Q: What does ML-r²SCAN+rVV10 with HSE06 band edges give for As on Te's site in MgTe (F-43m) (in the growth that favours it most) (remark: further charges may be stable)?
A: The E_f(q = -1, E_F = E_VBM) is 2.35 eV.

Task: estimate the ML-r²SCAN+rVV10 with HSE06 band edges result for Li_{Cd} in Cu2CdGeTeSe3 (Cm) (in the growth that favours it most) (remark: further charges may be stable).
Answer: E_f(q = -1, E_F = E_VBM) 0.55 eV

Task: estimate the ML-r²SCAN with HSE06 band edges result for N vacancy in Ba2PO3N (Pnma) (in the growth that favours it most) (remark: further charges may be stable).
Answer: E_f(q = -1, E_F = E_VBM) 5.64 eV

Q: What does ML-r²SCAN with HSE06 band edges give for Gd on Al's site in Al2O3 (R-3c) (in the growth that favours it most) (remark: further charges may be stable)?
A: The E_f(q = -1, E_F = E_VBM) is 11.13 eV.

Q: What does ML-r²SCAN+rVV10 with HSE06 band edges give for Ga_{Al} in Ag2GaAlTe4 (I-4) (in the growth that favours it most) (remark: further charges may be stable)?
A: The E_f(q = -1, E_F = E_VBM) is 2.02 eV.

Task: estimate the ML-r²SCAN with HSE06 band edges result for S on O's site in Ba6GeO8 (Fm-3m) (in the growth that favours it most) (remark: further charges may be stable).
Answer: E_f(q = -1, E_F = E_VBM) 4.59 eV

Task: estimate the ML-r²SCAN with HSE06 band edges result for C_{i} in CaB2C2 (I4/mcm) (in the growth that favours it most) (remark: further charges may be stable).
Answer: E_f(q = -1, E_F = E_VBM) 5.03 eV

Q: What does ML-r²SCAN with HSE06 band edges give for Al_{Cu} in La2Cu2O2TeS (P4mm) (in the growth that favours it most) (remark: further charges may be stable)?
A: The E_f(q = -1, E_F = E_VBM) is 6.29 eV.

Q: What does ML-r²SCAN with HSE06 band edges give for V_{O} in Sn(HfO3)2 (P21/c) (in the growth that favours it most) (remark: further charges may be stable)?
A: The E_f(q = -1, E_F = E_VBM) is 6.87 eV.

Task: estimate the ML-r²SCAN+rVV10 with HSE06 band edges result for Pt on Sn's site in MgCdSn2As4 (I-4) (in the growth that favours it most) (remark: further charges may be stable).
Answer: E_f(q = -1, E_F = E_VBM) 3.48 eV

Q: What does ML-r²SCAN+rVV10 with HSE06 band edges give for Te_{Hg} in Hg2MgTe3 (Cc) (in the growth that favours it most) (remark: further charges may be stable)?
A: The E_f(q = -1, E_F = E_VBM) is 2.67 eV.

Q: What does ML-r²SCAN with HSE06 band edges give for Al on Ge's site in La3CuGeS7 (P63) (in the growth that favours it most) (remark: further charges may be stable)?
A: The E_f(q = -1, E_F = E_VBM) is 0.90 eV.

Q: What does ML-r²SCAN+rVV10 with HSE06 band edges give for H_{i} in SnS2 (C2/m) (in the growth that favours it most) (remark: further charges may be stable)?
A: The E_f(q = -1, E_F = E_VBM) is 3.39 eV.

Task: estimate the ML-r²SCAN with HSE06 band edges result for C_{O} in ZrO2 (P42/nmc) (in the growth that favours it most) (remark: further charges may be stable).
Answer: E_f(q = -1, E_F = E_VBM) 7.34 eV

Q: What does ML-r²SCAN+rVV10 with HSE06 band edges give for Lu_{La} in La3CuSnSe7 (P63) (in the growth that favours it most) (remark: further charges may be stable)?
A: The E_f(q = -1, E_F = E_VBM) is 2.78 eV.

Q: What does ML-r²SCAN with HSE06 band edges give for Hf_{Y} in YOF (P21/c) (in the growth that favours it most) (remark: further charges may be stable)?
A: The E_f(q = -1, E_F = E_VBM) is 7.38 eV.

Task: estimate the ML-r²SCAN with HSE06 band edges result for F_{Se} in SnSe2 (Fdd2) (in the growth that favours it most) (remark: further charges may be stable).
Answer: E_f(q = -1, E_F = E_VBM) 2.43 eV

Task: estimate the ML-r²SCAN+rVV10 with HSE06 band edges result for Si on Al's site in Sr3Al2As4 (C2/c) (in the growth that favours it most) (remark: further charges may be stable).
Answer: E_f(q = -1, E_F = E_VBM) 2.81 eV

Task: estimate the ML-r²SCAN with HSE06 band edges result for V_{Ag} in CdSi2Ag4HgSe8 (R-3) (in the growth that favours it most) (remark: further charges may be stable).
Answer: E_f(q = -1, E_F = E_VBM) 0.73 eV

Task: estimate the ML-r²SCAN+rVV10 with HSE06 band edges result for Rh on Sn's site in Li2CdSnSe4 (I-4) (in the growth that favours it most) (remark: further charges may be stable).
Answer: E_f(q = -1, E_F = E_VBM) 3.47 eV

Q: What does ML-r²SCAN+rVV10 with HSE06 band edges give for Hg on Te's site in CaHg3Te4 (P3221) (in the growth that favours it most) (remark: further charges may be stable)?
A: The E_f(q = -1, E_F = E_VBM) is 2.40 eV.

Task: estimate the ML-r²SCAN with HSE06 band edges result for F on S's site in Mg4P6N12S (I-43m) (in the growth that favours it most) (remark: further charges may be stable).
Answer: E_f(q = -1, E_F = E_VBM) 5.43 eV

Q: What does ML-r²SCAN with HSE06 band edges give for Ni on Ca's site in RaCa(CO3)2 (P21/m) (in the growth that favours it most) (remark: further charges may be stable)?
A: The E_f(q = -1, E_F = E_VBM) is 5.01 eV.

Task: estimate the ML-r²SCAN with HSE06 band edges result for V_{Nb} in NdYNb2O8 (P2/c) (in the growth that favours it most) (remark: further charges may be stable).
Answer: E_f(q = -1, E_F = E_VBM) 7.45 eV